Estimates, from a fitted model

Columns: ML-estimated room-temperature thermal conductivity [W/(m K)]; ML-estimated linear thermal expansivity [10⁻⁶/K]; ML-estimated Debye temperature θ_D [K]; ML-estimated volume per atom [Å³]; ML-estimated formation enthalpy [eV per atom]
lanthanum nickel phosphide La₆NiP₁₅ is 2.12 12 360 21.1 -1.10
cobalt antimonide Co₁₀Sb₁₇ (P-4c2) is 4.24 11 320 19.47 -0.16
K₀.₅₉Tl₀.₄₁SbS₂ is 0.83 24 170 27.7 -0.60
Ba2Ge2NiO7 is 2.62 11 360 16.06 -2.40
cobalt gold fluoride Co₂AuF₇ is 2.30 16 280 12.90 -1.81
NbB₀.₃₉₈Ga₁.₅₉₂ is 24.8 10 400 15.21 -0.41
molybdenum iodide MoI₆ is 0.90 33 110 38.2 -0.17
Sr₂.₉Ba₀.₁Ge₂O₇ is 2.15 11 390 15.64 -2.77
TaGeRu is 5.0 9 280 15.17 -0.46
Pr2Si2.5Al0.5O3.34N3.66 is 3.22 6.4 530 13.00 -2.46
NiAgS2 is 5.8 13 230 16.94 -0.30
ZrZnBi intermetallic (F-43m) is 12.6 12 240 21.8 -0.42
KHfF5 (P21/c) is 1.95 20 270 14.59 -3.84
BaAl₂GeS₆ is 1.01 11 290 23.3 -1.37
manganese strontium oxide MnSrO₂ is 3.49 12 410 14.10 -2.56
calcium indium telluride CaInTe is 7.0 19 190 30.6 -1.07
Pr₂Ge₂Sn is 8.2 15 240 24.7 -0.83
K₃In₂I₆Cl₃ is 0.414 31 120 38.3 -1.27
MgAs2Ge is 8.4 5.2 300 24.3 -0.34
NdNi4B3O10 is 4.11 10 570 9.76 -2.22
cesium rubidium fluoride Cs₀.₉Rb₀.₁F is 0.63 33 170 26.9 -2.87
Lu₂Se₄Hg is 1.30 7.9 170 26.7 -1.50
terbium indium iodide TbInI₆ is 0.53 25 120 40.4 -1.07
barium strontium tin oxide Ba₀.₁₆Sr₀.₈₄SnO₃ is 3.30 9 520 13.26 -2.61